NaP in P212121, S on P's site, in the growth that favours it most; ML-r2SCAN with HSE06 band edges (remark: further charges may be stable); formation energy with the Fermi level at midgap: 2.0 eV
CaBe₈Cd₇Sn₁₆P₃₂ in P4̄, tetragonal, interstitial hydrogen; an ML model of the study of a defect (r2SCAN, against HSE06's band edges) (remark: further charges may be stable); defect formation energy for a midgap Fermi level, minimized over the allowed atomic chemical potentials: 1.3 eV
alpha-Bi₂Mo₃O₁₂, bromine incorporated on the oxygen sublattice, defect formation energy minimized over growth conditions; ML-r2SCAN with HSE06 band edges (remark: further charges may be stable); formation energy with the Fermi level at midgap: 0.7 eV
ZnGa₂SiAs₄ in I4̄2m, tetragonal, lithium incorporated on the zinc sublattice, defect formation energy minimized over growth conditions; ML-r2SCAN with HSE06 band edges (remark: further charges may be stable); formation energy with the Fermi level at midgap: 0.1 eV
Cu2HgSiTe2Se2 in C2, interstitial B, in the growth that favours it most; ML-r2SCAN+rVV10 with HSE06 band edges (remark: further charges may be stable); formation energy with the Fermi level at midgap: 3.1 eV
AlAsO₄ in P2/c, monoclinic, zirconium incorporated on the aluminum sublattice; an ML model of the study of a defect (r2SCAN+rVV10, against HSE06's band edges, with one trapped carrier's self-interaction removed) (remark: further charges may be stable); defect formation energy for a midgap Fermi level, minimized over the allowed atomic chemical potentials: 1.5 eV
CdZn₃Se₄ in P4̄m2, tetragonal, copper incorporated on the cadmium sublattice, defect formation energy minimized over growth conditions; ML-r2SCAN+rVV10 with HSE06 band edges (remark: further charges may be stable); formation energy with the Fermi level at midgap: 0.2 eV
In₂AlP₃ in I4̄m2, tetragonal, phosphorus vacancy, defect formation energy minimized over growth conditions; ML-r2SCAN+rVV10 with HSE06 band edges (remark: further charges may be stable); formation energy with the Fermi level at midgap: 2.1 eV